Estimates for ideal, clean interfaces

surrogate r2SCAN+rVV10 gives α-Ti3AlC2(0001) grown on rhombohedral Ti8C5(0001) a W_sep of 5.41 J m-2.